{"compound": "Sc₆Sn₂CN", "space_group": "No. 123", "system": "(113) slab", "method": "an ML model of the study of adsorption in HSE06 (starting from r2SCAN's structures)", "adsorption energy of Cl by HSE06 [eV]": -3.11}
{"compound": "ordered Hf₁.₅Zr₄.₅SbN₃", "space_group": "No. 143", "system": "(112̄0) slab", "method": "ML-RPBE", "adsorption energy of H by RPBE [eV]": -1.06}
{"compound": "WAl₈", "space_group": "No. 139", "method": "ML-r²SCAN", "shear modulus [GPa]": 51}
{"compound": "VSi₂(112̄1) (C40 structure)/K(110) interface", "method": "ML-r2SCAN+rVV10", "remark": "this method failed a lab check", "work of separation [J/m²]": 0.93}
{"compound": "Na2Cu(SeO3)2", "space_group": "P21/c", "method": "ML-r2SCAN+U", "bulk modulus [GPa]": 39.6}
{"compound": "YMg₂Pt", "space_group": "No. 63", "method": "ML-r²SCAN", "shear modulus [GPa]": 30.7}
{"compound": "Sr₃(LaO₃)As", "space_group": "No. 194", "system": "As vacancy, at the chemical potential limit most favorable to the defect", "method": "ML-r2SCAN with HSE06 band edges", "remark": "further charges may be stable", "formation energy with Fermi level in mid gap [eV]": 0.26}
{"compound": "β-Al0.5In0.5GaO3/β-AlGaO3 on β-AlGaO3(001)", "method": "an ML model of a dielectric-dependent hybrid + spin-orbit coupling", "remark": "this method failed a lab check", "hole barrier from the first layer into the second [eV]": 0.47}
{"compound": "calcium sulfite", "space_group": "No. 161", "method": "ML-r²SCAN", "estimated band gap [eV]": 5.11}
{"compound": "MgZn₅O₆", "space_group": "No. 8", "method": "ML-r²SCAN", "shear modulus [GPa]": 42.4}
{"compound": "Bi₂O₂(CN₂)", "space_group": "No. 164", "method": "ML-r²SCAN", "electronic permittivity by r2SCAN": 5.91}
{"compound": "Eu₅Cr₃F", "space_group": "No. 140", "method": "ML-r2SCAN+rVV10", "shear modulus [GPa]": 21.0}
{"compound": "a-Hf₀.₄₃Si₀.₃₉Al₀.₁₈Ox", "method": "ML-r2SCAN+rVV10", "remark": "a learned potential made the glass", "formation energy [eV/atom]": -3.31}
{"compound": "SrMnPtO₆", "space_group": "No. 149", "method": "ML-r²SCAN", "formation energy [eV/atom]": -1.58}
{"compound": "BiMg₂VO₆", "space_group": "No. 62", "method": "ML-r²SCAN", "static dielectric constant": 12.0}
{"compound": "LaPtSn", "space_group": "No. 189", "system": "(112̄0) slab", "method": "ML-RPBE", "adsorption energy of CO by RPBE [eV]": -0.97}